ML-r2SCAN+rVV10 gives a-Ga41In28Se24S7 (at.%) (remark: a learned potential made the glass) a Young's modulus of 51.1 GPa.

ML-r2SCAN+rVV10 predicts that a-Y2O3–SiO2–In2O3–SnO2 (42 mol% Y2O3, 30.5 mol% SiO2, 10.7 mol% In2O3, 16.8 mol% SnO2) (remark: a learned potential made the glass) has a Young's modulus of 106 GPa.

ML-r2SCAN+rVV10 gives a-Ge8Sb27Se65 (at.%) (remark: a learned potential made the glass) a Young's modulus of 17.8 GPa.

ML-r2SCAN+rVV10 gives a-Ga2O3–Ta2O5–SnO2 (28.5 mol% Ga2O3, 25.4 mol% Ta2O5, 46.2 mol% SnO2) (remark: a learned potential made the glass) a Young's modulus of 109 GPa.